A fitted model's guesses for possibly hypothetical materials (not first-principles results):

Within ML-r2SCAN meta-GGA, Sr2CuAsN (space group P21/m) is found to have a bare plasma frequency ωpl of 2.20 eV. Within ML-r²SCAN+rVV10, Rb3Pb2Br5Cl2 (space group R3m) is found to have a conduction-band effective mass of 0.42 m_0. amorphous Si₀.₄₈Al₀.₃₅Ti₀.₁₇O₀.₉₉N₀.₅₆ was studied in an ML model of a learned potential, where its density equals 2.94 g cm⁻³. Within ML-r2SCAN meta-GGA, CaMgCu₂ (space group Fm3̄m, no. 225) is found to have a resistivity ρ at 300 K of 10.1 micro-ohm cm. K₃AuO (110) on MnSe (100) was studied in ML-r²SCAN+rVV10 with HSE06 band edges, where its VBO (film relative to the substrate) equals 0.40 eV. Within ML-r2SCAN meta-GGA, Ti₂Si₂PSe (space group C2/m, no. 12) is found to have an estimated energy band gap of 0.00 eV. Within ML-r²SCAN and r²SCAN+rVV10, Fe₂Si₂Sn₃C₃O₁₅ (space group Pn3̄m, no. 224) is found to have a static relative permittivity of 14.1. Within ML-PBEsol with spin–orbit coupling, TaCrAl (space group Amm2) is found to have a resistivity ρ at 300 K of 150 micro-ohm cm.